Estimated by a model fitted to DFT

P4/mmm FePt(100) on P63/mmc NiSb(10-11) by ML-predicted r2SCAN+rVV10 → W_sep 3.67 J/m2
Fd-3m SrPd2(100) on P4/nmm PbClF(001) by ML-predicted r2SCAN+rVV10 (remark: this method failed a lab check: work of separation) → W_sep 1.12 J/m2
O-ended delafossite-type PtCoO2(01−11) covered by Zr(0001) by ML-predicted r2SCAN+rVV10 (remark: this method has passed no lab check, and failed one on pairs that react) → W_sep 4.93 J/m2
Fm-3m Rh(111) on R-3m PdCoO2(01-12) by ML-predicted r2SCAN+rVV10 → W_sep 2.73 J/m2
GaSe(0001) (P63/mmc) with a Na2S(110) (Fm-3m) overlayer by ML-predicted r2SCAN+rVV10 → W_sep 0.26 J/m2
ZnTe(110) (F-43m) with a PbBrF(001) (P4/nmm) overlayer by ML-predicted r2SCAN+rVV10 → W_sep 0.25 J/m2
4H SiC(0001)B with a PbI2(0001) (P63mc) [4H polytype] overlayer by ML-predicted r2SCAN+rVV10 → W_sep 0.63 J/m2
BaCu2Se2(101) (Pnma) with a SmRh(111) (Pm-3m) overlayer by ML-predicted r2SCAN+rVV10 (remark: this method failed a lab check: work of separation) → W_sep 2.15 J/m2
P63/mmc NiAs(10-10) on Fm-3m BaSe(100) by ML-predicted r2SCAN+rVV10 (remark: this method failed a lab check: work of separation) → W_sep 0.49 J/m2
P-3m1 Ta2C(0001) on P42/mnm ZnF2(100) by ML-predicted r2SCAN+rVV10 (remark: this method failed a lab check: work of separation) → W_sep 2.49 J/m2
BN(110) (F-43m) with a BaTiO3(110) (P4mm) overlayer by ML-predicted r2SCAN+rVV10 → W_sep 1.53 J/m2
SrIn2O4(100) (Pnma) with an InBi(102) (P4/nmm) overlayer by ML-predicted r2SCAN+rVV10 (remark: this method failed a lab check: work of separation) → W_sep 0.98 J/m2
Im-3m Nb(100) on Pm-3m CuAu3(110) by ML-predicted r2SCAN+rVV10 → W_sep 4.2 J/m2
HfO2(100) (polar orthorhombic hafnia type) covered by W(110) by ML-predicted r2SCAN+rVV10 (remark: this method failed a lab check: a work of adhesion's change between two substrates) → W_sep 2.15 J/m2
Li(110) (Im-3m) with a Nb3Au(110) (Pm-3n) overlayer by ML-predicted r2SCAN+rVV10 → W_sep 2.24 J/m2
TiSi2(010) (Cmcm) with a C(0001) (P63/mmc) overlayer by ML-predicted r2SCAN+rVV10 → W_sep 0.82 J/m2
Ca3VN3(100) (Cmcm) with a LaZn(110) (Pm-3m) overlayer by ML-predicted r2SCAN+rVV10 (remark: this method failed a lab check: work of separation) → W_sep 1.2 J/m2
Sr2Ge(001) (Pnma) with a DyH2(111) (Fm-3m) overlayer by ML-predicted r2SCAN+rVV10 (remark: this method failed a lab check: work of separation) → W_sep 0.85 J/m2
Fm-3m YH2(111) on Pnma Ru4Si3(001) by ML-predicted r2SCAN+rVV10 → W_sep 2.47 J/m2
P-3m1 Ti2O(10-10) on Pmn21 Te2SO7(010) by ML-predicted r2SCAN+rVV10 (remark: this method failed a lab check: work of separation) → W_sep 1.4 J/m2
TmAu(100) (Pm-3m) with a HfSi2(010) (Cmcm) overlayer by ML-predicted r2SCAN+rVV10 → W_sep 3.72 J/m2
F-43m ZnTe(100) on R-3m CuFeO2(01-12) by ML-predicted r2SCAN+rVV10 → W_sep 0.74 J/m2
R-3m Ti8C5(0001) on Fm-3m ZrO2(111) by ML-predicted r2SCAN+rVV10 (remark: this method failed a lab check: work of separation) → W_sep 3.84 J/m2
Cu(111) (Fm-3m) with a LiGa(100) (Fd-3m) overlayer by ML-predicted r2SCAN+rVV10 → W_sep 2.25 J/m2